Surrogate-model predictions

| Crystal | Functional | Remark | Work of separation [J/m²] |
|---|---|---|---|
| tetragonal Pt3Ge (101)/hexagonal InGaO3 (0001) junction | estimated r2SCAN+rVV10 | this method failed a lab check: work of separation | 1.3 |
| bcc Mo (111)/α-V3S (110) junction | estimated r2SCAN+rVV10 | - | 4 |
| Pd (001) on a MoSi2 (001) substrate | estimated r2SCAN+rVV10 | this method has passed no lab check, and failed one on pairs that react | 4.8 |
| cubic LaMg (100)/cubic GaAs (100) junction | estimated r2SCAN+rVV10 | this method failed a lab check: work of separation | 3.3 |